Estimates from a network trained on simulations for known or invented materials

ML-r2SCAN with HSE06 band edges gives a nitrogen substitutional on sulfur (NS) in ordered Mg<sub>0.25</sub>Zn<sub>0.75</sub>S (space group No. 215) (remark: further charges may be stable) a (0/−) level relative to the valence band maximum of 0.67 eV.

ML-r²SCAN gives GaNaNTe (space group No. 59) a shear modulus of 15.5 GPa.

ML-r²SCAN predicts that BaCa<sub>2</sub>La (space group No. 123) has a bulk modulus of 15.2 GPa.

ML-HSE predicts that an iron substitutional on scandium (FeSc) in Ba<sub>3</sub>Sc<sub>4</sub>O<sub>9</sub> (space group No. 166) (remark: further charges may be stable) has a (0/−) level relative to the valence band maximum of 3.23 eV.

ML-HSE06+SOC predicts that In0.3125Al0.6875As0.375Sb0.625/In0.25Al0.75Sb on In0.75Al0.25As(001) (remark: this method failed a lab check) has a VBO (In<sub>0.3125</sub>Al<sub>0.6875</sub>As<sub>0.375</sub>Sb<sub>0.625</sub> relative to In<sub>0.25</sub>Al<sub>0.75</sub>Sb) of -0.26 eV.

an ML model of the study of a defect (r2SCAN, against HSE06's band edges) predicts that an interstitial hydrogen atom (H<sub>i</sub>) in SrLaAlTiO<sub>6</sub> (space group No. 146) (remark: further charges may be stable) has a ΔH<sub>f</sub> of the defect at E<sub>F</sub> = E<sub>VBM</sub> + E<sub>g</sub>/2 in its most favorable growth limit of 1.07 eV.

ML-HSE gives C<sub>12</sub>H<sub>11</sub>ClN<sub>2</sub>O<sub>8</sub> (space group No. 15) a predicted VBM–CBM gap of 4.04 eV.

ML-r²SCAN gives Sr<sub>5</sub>Cu<sub>2</sub>O<sub>8</sub> (space group No. 139) (remark: without LO-TO splitting) a highest optical phonon frequency at Γ of 590 cm⁻¹.

ML-r2SCAN+rVV10 with HSE06 band edges gives Cu<sub>2</sub>ZnSnS<sub>4</sub>(100) covered by InN(10-10) a VBO (InN relative to Cu<sub>2</sub>ZnSnS<sub>4</sub>) of -0.63 eV.

ML-r²SCAN predicts that La<sub>4</sub>Cu<sub>3</sub> (space group No. 65) has an electron-phonon resistivity at 300 K of 102 uOhm cm.

ML-r²SCAN gives the (0001) surface of ScW2 (space group P63/mmc) an electron work function of 2.84 eV.

ML-HSE06+SOC gives the Cd<sub>0.25</sub>Mg<sub>0.75</sub>S<sub>0.875</sub>Se<sub>0.125</sub>/GaAsP (P content 43.75%) heterojunction (substrate: GaAs(001)) (remark: this method failed a lab check) a VBO (Cd<sub>0.25</sub>Mg<sub>0.75</sub>S<sub>0.875</sub>Se<sub>0.125</sub> relative to GaAs<sub>0.5625</sub>P<sub>0.4375</sub>) of -1.87 eV.